Estimates, from a fitted model

ML-estimated workfunction [eV]:
Er3MoZn3 = 3.44
CuFPdS (P4/nmm) = 5.32
Ba0.71La0.29Ge6 = 3.88
Pt0.94Ni0.06 = 5.77
La0.83Sr0.17B6 = 2.52
Re7Ru3 = 5.08
Au2In2Nd = 4.06
Cl4LiSm = 4.73
Ni0.66Pt0.34 (Fm-3m) = 5.09
CoCl = 4.90
GeC (germanium carbide) = 5.09
HfSe = 3.83